These calculated values have been blurred a little, so none is exact.

Evaluating the pairing energy (Ga$_\text{Zn}^{•}$ + S$_\text{O}^{×}$ -> (Ga$_\text{Zn}$-S$_\text{O}$)$^{•}$, energy released on pairing) for the (Ga$_\text{Zn}$ + S$_\text{O}$) complex in B4 ZnO with approximate DFT-HSE06 gives about -0.13 eV.
Question: For vacancy-mediated nitrogen diffusion on the oxygen sublattice in hexagonal La$_2$O$_3$ (q = -1) (remark: At the highest saddle the closed shell isn't the lowest electronic state), what is the upper limit on E$_{mig}$ for 3D diffusion in approximate DFT-r2SCAN? Answer: 2.00 eV.
Question: For Se in Ta at 600 K, what is the grain boundary segregation free energy in approximate DFT-r2SCAN? Answer: -3.03 eV.
With exchange and correlation described by approximate HSE06+SOC, the conduction-band edge of In$_{0.3125}$Ga$_{0.6875}$As$_{0.6875}$Sb$_{0.3125}$ above that of In$_{0.25}$Al$_{0.5625}$Ga$_{0.1875}$As for the In$_{0.25}$Al$_{0.5625}$Ga$_{0.1875}$As/In$_{0.3125}$Ga$_{0.6875}$As$_{0.6875}$Sb$_{0.3125}$ heterojunction grown on InP(001) is about -0.45 eV.
This section concerns a Nb$_3$Ga/4H-SiC (000$\bar{1}$) Schottky contact (remark: this method failed its lab check), whose hole Schottky barrier in approximate r²SCAN with HSE06 band edges is 1.96 eV.
Modelling the (Ga$_\text{Al}$ + V$_\text{O}$) complex in θ-Al$_2$O$_3$ (C2/m, #12) (remark: Ga_Al–v_O(+2) has rearranged away from the named sites) with approximate DFT-HSE06, one finds that the pairing energy (Fermi level at the valence band maximum, energy released on pairing) is 0.82 eV.
The approximate DFT-r2SCAN site-energy difference ΔE (In$_{0.25}$Ga$_{0.75}$N interior − GaN interior) for the In$_{0.25}$Ga$_{0.75}$N/GaN(0001) heterojunction with an interfacial C_N defect (sheet concentration of 2.85×10¹⁴ atoms/cm²) is -0.3 eV.
